Formula & Symmetry & Case & Theory & Remark & Result \\
\hline
KAsS3 & Cmc21 & - & ML-HSE06 hybrid DFT & - & estimated band gap 2.50 eV \\
VCr2Ga2Bi4PO17 & C2/c & - & ML-r2SCAN meta-GGA & - & formation energy per atom -1.96 eV per atom \\
Sc10Si3Te4Se3 & Im-3m & neutral missing Se atom, Se-rich & ML-r2SCAN meta-GGA & - & formation energy 4.54 eV \\
amorphous Ba0.56Si0.36Al0.08O0.81N0.4 & - & - & ML-r²SCAN+rVV10 & a learned potential made the glass & ΔE_f -2.48 eV per atom \\
Rb2PtCl6(100) [Fm-3m]/SrO2(001) [I4/mmm] interface & - & - & ML-r²SCAN+rVV10 with HSE06 band edges & - & valence band offset (film relative to the substrate) -0.57 eV \\
Sc2WN4 & Fddd & - & ML-r2SCAN meta-GGA & - & direction-averaged coefficient of linear thermal expansion (CLTE) at 300 K 5.9 10⁻⁶/K \\
CsTaWN4(10-11) surface & P-3 & - & ML-r²SCAN+rVV10 & - & surface energy 1.21 J/m² \\
KTi4Ag2Te7 & P4mm & - & ML-r²SCAN+rVV10 & without LO-TO splitting & ω_max(Γ) 264 cm⁻¹ \\